| Crystal | Functional | Remark | ΔE_c (barrier for electrons) [eV] |
|---|---|---|---|
| Ge₇Sn–a-Si₂Tb₂O₇ interface | ML-r2SCAN with hybrid band edges | a learned potential made the glass; this method failed a lab check; 4f levels left out | 3.77 |
| amorphous Ge0.9Be0.1O1.9 on 4H-SiC | ML-r2SCAN with hybrid band edges | a learned potential made the glass; this method failed a lab check | 0.12 |
| InGaSb₂–a-Lu₀.₇Zr₀.₃O₁.₆₅ interface | ML-r2SCAN with hybrid band edges | a learned potential made the glass; this method failed a lab check | 2.89 |
| 4H-SiC–a-In₀.₆Ta₀.₄O₁.₉ interface | ML-r2SCAN with hybrid band edges | a learned potential made the glass; this method failed a lab check | -1.04 |
| Ge–a-Hf₀.₉Ti₀.₁O₂ interface | ML-r2SCAN with hybrid band edges | a learned potential made the glass; this method failed a lab check | 2.30 |
| 1L MoTe₂–a-Al₀.₅Ca₀.₅O₀.₉₁N₀.₂₃ interface | ML-r2SCAN with hybrid band edges | a learned potential made the glass; this method failed a lab check | 2.29 |
| GaN–a-La₀.₇B₀.₃O₁.₅ interface | ML-r2SCAN with hybrid band edges | a learned potential made the glass; this method failed a lab check | 2.17 |
| GaN–a-Mg₀.₈B₀.₂O₁.₁ interface | ML-r2SCAN with hybrid band edges | a learned potential made the glass; this method failed a lab check | 1.73 |